ML-r²SCAN predicts that the (001) surface of VO(PO4) (space group Pnma) (from the bulk band edges) has an electron affinity of 6.47 eV.
ML-r²SCAN+rVV10 predicts that the (0001) facet of GeLa2Se4 (space group R-3m) (from the bulk band edges) has an electron affinity of 4.47 eV.
ML-r²SCAN+rVV10 predicts that the (213) facet of RbNaO (space group I4/mmm) (from the bulk band edges) has an electron affinity of -0.31 eV.
ML-HSE06 predicts that the (001) facet of NiBiO2F (space group P2_1/m) (from the bulk band edges) has an electron affinity of 2.11 eV.
ML-r²SCAN predicts that the (12-32) facet of MnSc7Cl12 (space group R-3) (from the bulk band edges) has an electron affinity of 3.53 eV.
ML-HSE06 gives the (102) facet of ZnCd3Te4 (space group I-42m) (from the bulk band edges) an electron affinity of 4.01 eV.
ML-HSE06 gives the (100) facet of barium dihydroxide (Ba(OH)2) (space group Pnma) (from the bulk band edges) an electron affinity of -0.17 eV.
ML-r²SCAN gives the (10-2) facet of AgAsO3 (space group P2_1/c) (from the bulk band edges) an electron affinity of 5.63 eV.
ML-HSE06 predicts that the (001) surface of Mg2VO4 (space group I41/amd) (from the bulk band edges) has an electron affinity of 3.62 eV.
ML-HSE06 gives the (100) surface of ScPS4 (space group P-1) (from the bulk band edges) an electron affinity of 4.34 eV.
ML-r²SCAN gives the (10-10) facet of strontium tantalum gallium silicate (Sr3Ga3TaSi2O14) (space group P321) (from the bulk band edges) an electron affinity of 2.67 eV.
ML-r²SCAN+U predicts that the (001) surface of Mn3Cl4 (space group I41/amd) (from the bulk band edges) has an electron affinity of 3.12 eV.
ML-HSE06 gives the (31-1) facet of Cu2HgGeSe3S (space group Cm) (from the bulk band edges) an electron affinity of 5.03 eV.
ML-HSE06 predicts that the (10-12) facet of Al3IrTe6 (space group P-31c) (from the bulk band edges) has an electron affinity of 4.03 eV.
ML-HSE06 gives the (001) facet of RbAgO (space group I4/mmm) (from the bulk band edges) an electron affinity of 1.57 eV.
ML-r²SCAN predicts that the (0001) facet of hafnium tungstate (HfW2O8) (space group P-31c) (from the bulk band edges) has an electron affinity of 5.23 eV.
ML-r²SCAN gives the (001) surface of Ti2Pd2InSb (space group I-42d) (from the bulk band edges) an electron affinity of 3.92 eV.
ML-HSE06 gives the (10-2) facet of SrZrSiO5 (space group C2/c) (from the bulk band edges) an electron affinity of 1.72 eV.
ML-HSE06 predicts that the (0001) facet of SrZn2N2 (space group P-3m1) (from the bulk band edges) has an electron affinity of 2.75 eV.
ML-HSE06 gives the (010) facet of NiFeO(AsO4) (space group Pnma) (from the bulk band edges) an electron affinity of 4.15 eV.
ML-r²SCAN predicts that the (110) facet of CsSbB2O6 (space group Pmn2_1) (from the bulk band edges) has an electron affinity of 2.72 eV.
ML-r²SCAN+U predicts that the (101) surface of NiGeO2 (space group P1) (from the bulk band edges) has an electron affinity of 3.83 eV.
ML-r²SCAN gives the (010) surface of Sr2MgN2 (space group Ibam) (from the bulk band edges) an electron affinity of 0.75 eV.
ML-HSE06 predicts that the (10-14) facet of MgAl2As2 (space group R-3m) (from the bulk band edges) has an electron affinity of 3.40 eV.
ML-HSE06 gives the (100) surface of Ca5O8 (space group C2/m) (from the bulk band edges) an electron affinity of 0.59 eV.
ML-HSE06 predicts that the (201) facet of Ba2ZnTi2O7 (space group C2/c) (from the bulk band edges) has an electron affinity of 1.75 eV.
ML-HSE06 gives the (001) facet of zirconium(IV) fluoride (ZrF4) (space group P2_1/c) (from the bulk band edges) an electron affinity of 4.82 eV.
ML-HSE06 gives the (311) surface of Zn3SiTeSe3 (space group Fdd2) (from the bulk band edges) an electron affinity of 3.72 eV.
ML-r²SCAN gives the (100) facet of YAl3P4 (space group P-43m) (from the bulk band edges) an electron affinity of 3.60 eV.
ML-r²SCAN+rVV10 predicts that the (001) surface of Ra2SiS4 (space group Pnma) (from the bulk band edges) has an electron affinity of 1.16 eV.
ML-r²SCAN predicts that the (011) facet of Ca8MgNiF20 (space group Immm) (from the bulk band edges) has an electron affinity of 2.17 eV.
ML-r²SCAN gives the (10-2) facet of DySb3O9 (space group P2_1/m) (from the bulk band edges) (remark: 4f levels left out) an electron affinity of 5.43 eV.